Machine-learning estimates, not calculations

Formula  Method  Remark  Interfacial work of separation [J m⁻²]
TiTe<sub>2</sub>(0001) deposited on K<sub>2</sub>Se<sub>3</sub>(110)  ML-predicted r²SCAN+rVV10  this method failed a lab check: work of separation  0.3
PtTe<sub>2</sub>(0001) deposited on Ta<sub>2</sub>Te<sub>3</sub>(20-1)  ML-predicted r²SCAN+rVV10  -  0.3
NiAl(110) bonded to Y<sub>2</sub>SiO<sub>5</sub>(001) (X2 oxyorthosilicate structure)  ML-predicted r²SCAN+rVV10  this method failed a lab check: a work of adhesion's change between two substrates  1.1
ZrPtGe(001) deposited on PtSb(10-11)  ML-predicted r²SCAN+rVV10  -  2.9
Fm-3m Pb(110) on P6322 BaAl2O4(0001)  ML-predicted r²SCAN+rVV10  this method failed a lab check: work of separation  0.6
CoGa<sub>3</sub>(111) deposited on RbLaSe<sub>2</sub>(0001)  ML-predicted r²SCAN+rVV10  this method failed a lab check: work of separation  0.5
AgInSe<sub>2</sub>(103) deposited on Li<sub>2</sub>PdO<sub>2</sub>(001)  ML-predicted r²SCAN+rVV10  -  0.5
P63/mmc Zr(0001) on I4/mcm Co2B(211)  ML-predicted r²SCAN+rVV10  -  4.8
K<sub>2</sub>SnCl<sub>6</sub>(110) deposited on YSF(0001)  ML-predicted r²SCAN+rVV10  -  0.5
P213 CoSi(110) on Fddd InOF(101)  ML-predicted r²SCAN+rVV10  this method failed a lab check: work of separation  1.5
Sr<sub>2</sub>GeSe<sub>4</sub>(100) deposited on PbF<sub>2</sub>(110)  ML-predicted r²SCAN+rVV10  -  0.6